According to ML-r2SCAN+U and HSE06, rhombohedral P2FeOsO6 in R3 has a highest e_31,f under substrate clamping of 0.44 C/m2. According to ML-r2SCAN+rVV10 and r2SCAN, monoclinic CdLiGe3P5 in C2 has a highest e_31,f under substrate clamping of 0.143 C/m2. At the ML-DFT (r2SCAN) level, hexagonal LiZnSb (lithium zinc antimonide) in P63mc shows a highest e_31,f under substrate clamping of 0.76 C/m2. At the ML-r2SCAN+rVV10 and r2SCAN level, rhombohedral ordered Sn0.125Ge0.875Se in R3m shows a highest e_31,f under substrate clamping of 1.56 C/m2. At the ML-DFT (r2SCAN) level, Sr7Cu16CdSi8Se32 in C2 shows a highest e_31,f under substrate clamping of 0.239 C/m2. At the ML-DFT (r2SCAN) level, Ag2MnSiSe4 in Pc shows a highest e_31,f under substrate clamping of 0.36 C/m2. At the ML-r2SCAN+rVV10 and r2SCAN level, tetragonal BeAs2 (beryllium arsenide) in I4122 shows a highest e_31,f under substrate clamping of 0.112 C/m2. According to ML-DFT (r2SCAN), tetragonal Pd4La4Cs5O16F in I-4 has a highest e_31,f under substrate clamping of 0.123 C/m2.